Values estimated by a neural network for materials that may not exist (not simulated directly).

When VAu4 [I4/m] is calculated with ML-r2SCAN, the ZPVE is 20 meV/atom.

When La3Nd3O7S7Ta2 [P4/nmm] is calculated with ML-r2SCAN, the ZPVE is 47 meV/atom.

We ran ML-r2SCAN+rVV10 on Li3SiTe3 [C2/m] and found that its ZPVE is 35 meV/atom.

When Ge5La8S2Y [Cmmm] is calculated with ML-r2SCAN+rVV10, the ZPVE is 23 meV/atom.